Estimates for ideal, clean interfaces

a film of Ni(111) [Fm-3m] on NbN(100) [Fm-3m] was studied in estimated r²SCAN+rVV10, where its work per unit area to separate the interface into two free surfaces equals 2.97 J m⁻².

Within estimated r²SCAN+rVV10, Pnma LaRhO3(110) on Fd-3m MgAl2O4(111) is found to have a work per unit area to separate the interface into two free surfaces of 3.84 J m⁻².

Within estimated r²SCAN+rVV10, Zn(0001) bonded to LaGaO<sub>3</sub>(010) (orthorhombic perovskite structure) (remark: this method failed a lab check: a work of adhesion's change between two substrates) is found to have a reversible work per unit area to separate the interface into two free surfaces of 1.49 J m⁻².

Within estimated r²SCAN+rVV10, a film of DyH<sub>2</sub>(110) [Fm-3m] on NdS<sub>2</sub>(100) [P2<sub>1</sub>/c] (remark: this method failed a lab check: work of separation) is found to have a work per unit area to separate the interface into two free surfaces of 1.15 J m⁻².

Within estimated r²SCAN+rVV10, a film of HfIr<sub>3</sub>(111) [Pm-3m] on ScPO<sub>4</sub>(110) [I4<sub>1</sub>/amd] (remark: this method failed a lab check: work of separation) is found to have a work per unit area to separate the interface into two free surfaces of 1.49 J m⁻².

a film of LiF(100) [Fm-3m] on Ba<sub>2</sub>PdF<sub>6</sub>(100) [Cmce] was studied in estimated r²SCAN+rVV10, where its work per unit area to separate the interface into two free surfaces equals 0.3 J m⁻².

Im-3m Mo(110) on P-31m Ta2N(0001) was studied in estimated r²SCAN+rVV10, where its work per unit area to separate the interface into two free surfaces equals 6.23 J m⁻².

Within estimated r²SCAN+rVV10, In(101) bonded to MoO<sub>2</sub>(100) (tugarinovite structure) (remark: this method has passed no lab check, and failed one on pairs that react) is found to have a reversible work per unit area to separate the interface into two free surfaces of 0.84 J m⁻².

Within estimated r²SCAN+rVV10, a film of Cu<sub>2</sub>O(110) [Pn-3m] on Mg<sub>2</sub>NF(001) [I4<sub>1</sub>/amd] is found to have a work per unit area to separate the interface into two free surfaces of 1.79 J m⁻².

Within estimated r²SCAN+rVV10, a film of ScAl<sub>3</sub>(110) [Pm-3m] on Co<sub>2</sub>B(101) [I4/mcm] is found to have a work per unit area to separate the interface into two free surfaces of 3.84 J m⁻².

Within estimated r²SCAN+rVV10, Fm-3m ThN(100) on Cmcm Y3Ge4(001) is found to have a work per unit area to separate the interface into two free surfaces of 1.59 J m⁻².

Within estimated r²SCAN+rVV10, a film of Hf(0001) [P6<sub>3</sub>/mmc] on Ti<sub>3</sub>Se<sub>4</sub>(10-10) [P6<sub>3</sub>/m] is found to have a work per unit area to separate the interface into two free surfaces of 2.29 J m⁻².